Estimated by a model fitted to DFT

{"formula": "3C-SiC", "case": "migration of the Ta interstitial, +3 charge state", "xc": "ML-HSE06", "migration barrier [eV]": 2.17}